Surrogate-model predictions

zinc-blende Si<sub>0.5</sub>Ge<sub>0.5</sub> in F-43m, #216, antimony atom occupying a germanium lattice site next to an interstitial iron atom, chemically ordered alloy
functional: ML-estimated HSE
association energy for n-type limit, E<sub>F</sub> = E<sub>c</sub> (energy cost of separating the pair): 0.07 eV

monoclinic HfO<sub>2</sub> in P2<sub>1</sub>/c, #14, interstitial cobalt diffusion, q=+3
functional: surrogate HSE
migration barrier: 3.81 eV